* melt-quenched amorphous 35Al2O3-38.6SiO2-18.6ZnO-7.9La2O3 (mol%): ML-r2SCAN+rVV10 (remark: a learned potential made the glass) mass density ρm 3.58 g/cm^3
* SrLa3SbSe4 (P21/m, #11): ML-r2SCAN estimated VBM–CBM gap 0.47 eV
* melt-quenched amorphous In10Te52S38: ML-r2SCAN+rVV10 (remark: a learned potential made the glass) mass density ρm 4.86 g/cm^3
* Ca3Cu2O4Br2 (I4/mmm): ML-r2SCAN and HSE06 static εr 11.3
* Li3B3C20 (Pm-3n), interstitial H: ML-HSE06 (remark: further charges may be stable) trap level Et − Ev (1+/0) 1.48 eV
* CoAs2O6 (C2/m, #12): ML-HSE06 ε∞ 3.84
* Li6CeYSb4 (F-43m): ML-r2SCAN conduction-band effective mass 1.00 m0
* melt-quenched amorphous 31.6In2O3-42.1GeO2-26.3MgO (mol%): ML-r2SCAN+rVV10 (remark: a learned potential made the glass) Young's modulus of elasticity 101 GPa
* CaNb3Fe8 (R3m, #160): ML-r2SCAN shear modulus 80 GPa
* NaTaO3/KTaO3 on PbZrO3(001): an ML model of a dielectric-dependent hybrid with spin–orbit coupling (remark: this method failed a lab check) VBO (first layer − the second layer) 0.04 eV
* Ca2Zn2InRh2 (C2/m, #12): ML-r2SCAN shear modulus 24.0 GPa
* PbAuS2 (R-3m, #166), (10-11) facet: ML-r2SCAN+rVV10 work function Φ 4.66 eV
* Pb2ZrTiO6 (Cc, #9): ML-HSE06 ε∞ 5.56
* TeSn4 (Ccce, #68), (010) facet: ML-r2SCAN work function Φ 4.13 eV
* melt-quenched amorphous Al0.57Zr0.43O1.47N0.163: ML-r2SCAN (remark: a learned potential made the glass) εs 15.6
* La2ThTe5 (Pnma, #62): ML-r2SCAN conduction-band effective mass 0.66 m0
* ScRh2Si2 (I4/mmm, #139): ML-r2SCAN bulk modulus 178 GPa
* calcium hafnate/strontium hafnate heterostructure, coherently strained to (001)-oriented GdScO3: an ML model of a dielectric-dependent hybrid with spin–orbit coupling (remark: this method failed a lab check) VBO (first layer − the second layer) 0.11 eV
* gallium phosphide/AlAs0.6875P0.3125 heterostructure, coherently strained to (001)-oriented AlP: ML-HSE06 with spin–orbit coupling (remark: this method failed a lab check) CBO (second layer − the first layer) -0.48 eV
* amorphous Sb59Al23K18 oxide: ML-r2SCAN+rVV10 (remark: a learned potential made the glass) mass density ρm 4.64 g/cm^3
* SrLaSbTe (R3m, #160), Zr_La: ML-HSE06 (remark: further charges may be stable) trap level Et − Ev (0/1−) 1.13 eV
* BePd on top of silicon (110), with P segregation: ML-r2SCAN with HSE06 band edges (remark: this method failed a lab check) electron injection barrier 0.38 eV
* Pb15SnSe32 (I4, #79): ML-HSE06 estimated VBM–CBM gap 0.68 eV
* LaSbO4 (R-3c): ML-r2SCAN+rVV10, averaged at 300 K direction-averaged hole mass 2.58 m0